Estimates, from a fitted model

ML-estimated elastic constant c11 [GPa]
In2GaP3 = 120
Cs2NaInBr6 = 32
Ta0.92Ti0.08Ge2 (P6_222) = 280
Mn3Al2(CO4)3 (Ia-3d) = 250
Ti0.98Zr0.02 (P6_3/mmc) = 160
MnAg = 120
Ni4O0.15N0.85 = 290
Mn3Al2(GeS4)3 = 80
Br3N (P63) = 12
Ge0.6Al0.4 = 110
MnLa2O4 = 210
SbBr5 = 11
Au0.8Co6.32W0.44Al0.44 = 240
NbCo = 320
MgZnBr4 = 35
Cr3Sb7 (Im-3m) = 130